Hf0.39Al0.38Nb0.23O1.93 glass by ML-DFT-r2SCAN (remark: a learned potential made the glass) → static relative permittivity ε_r 16
La4ZnIn2 [R-3m], neutral V_Zn, Zn-rich by ML-DFT-r2SCAN → formation enthalpy 0.8 eV
Ta2Co contact on 3C-SiC (110) by ML-r2SCAN with HSE06 band edges (remark: this method failed a lab check) → Schottky barrier to the conduction band 0.5 eV
Ti2O3 (0001) (R-3c)/BaTiF6 (11-20) (R-3m) interface by ML-r2SCAN+rVV10 with HSE06 band edges (remark: this method failed a lab check) → Schottky barrier to the conduction band 0.5 eV
ordered BeGe0.5Si0.5Sb2(312) surface [I-42m] by ML-r2SCAN+rVV10 → surface energy 0.9 J/m²
AlxGa1−xAs (x = 0.875)/Al0.3125Ga0.6875As0.9375Sb0.0625 heterojunction, (001) orientation, at the in-plane lattice constant of In0.375Al0.625As by ML-HSE06 + SOC (remark: this method failed a lab check) → VBM of Al0.875Ga0.125As relative to Al0.3125Ga0.6875As0.9375Sb0.0625 -0.4 eV
PtNb3 on HfSiO4, interfacial oxygen 2 nm⁻² by ML-DFT-r2SCAN (remark: a learned potential made the glass) → unrelaxed interfacial separation energy per unit area 2.0 J/m²
ordered Mg0.5Zn0.5Se [P-4m2], Se_Mg by ML-DFT-HSE06 (remark: further charges may be stable) → transition level ε(+1/0) measured from the VBM 0.7 eV
Pd2PtIn [P4/mmm] by ML-DFT-r2SCAN → enthalpy of formation -0.5 eV per atom
La2Y2Ge2N [I4/mmm] by ML-DFT-r2SCAN → predicted band gap 0.0 eV
Re (0001)/SrO (001) (rock salt type) interface by ML-r2SCAN+rVV10 (remark: this method failed a lab check) → interfacial work of separation 1.0 J/m²
Ag (100) (Fm-3m) deposited on SnO2 (110) (P4_2/mnm), fit 2 by ML-r2SCAN+rVV10 (remark: this method failed a lab check) → interfacial work of separation 1.3 J/m²
Te0.71As0.26Si0.03 glass by ML-r2SCAN+D3 (remark: a learned potential made the glass) → ΔE_f 0.1 eV per atom
Gd6N3S4Cl [Pnma] by ML-DFT-r2SCAN → conduction-band effective mass 1.6 mₑ
MgZnPtS4 [P4122], (210) surface by ML-DFT-r2SCAN → surface energy 0.9 J/m²
ordered RaSeS3(0001) surface [P31m] by ML-r2SCAN+rVV10 → surface energy 0.3 J/m²
AgZn contact on AlGaN2 (10-10) by ML-r2SCAN with HSE06 band edges (remark: this method failed a lab check) → Schottky barrier to the conduction band 2.0 eV
Ba2SnS4 [Ama2], S_Sn, at the chemical potential limit most favorable to the defect by ML-r2SCAN+rVV10 with HSE06 band edges (remark: further charges may be stable) → defect formation energy E^f for a mid-gap Fermi level 2.0 eV
CaHf2O5 [C2/m], vacancy-mediated calcium self-diffusion, ion charge: 2, path: the easiest by ML-r2SCAN on a learned potential's paths → migration barrier E_m 1.9 eV
Rh, dilute P solute by ML-DFT-r2SCAN → enthalpy of dissolution of the solute from its elemental form -0.6 eV
Ta₂O₅–BaO–Ga₂O₃–GeO₂ glass (34 mol% Ta₂O₅, 44 mol% BaO, 7.8 mol% Ga₂O₃, 14.2 mol% GeO₂) by ML-r2SCAN with HSE06's shift (remark: a learned potential made the glass; this method failed a lab check) → predicted Tauc-plot optical bandgap 5.1 eV
LiLuSe2 [I-42d] by ML-r2SCAN and r2SCAN+rVV10 → ε_inf 5.0
CsSr4GaSi2Sb8 [P21/m] by ML-HSE06 with spin-orbit coupling → predicted band gap 0.7 eV
ScPd2Ga on Si(111) by ML-r2SCAN with HSE06 band edges (remark: this method failed a lab check) → Schottky barrier to the conduction band 0.4 eV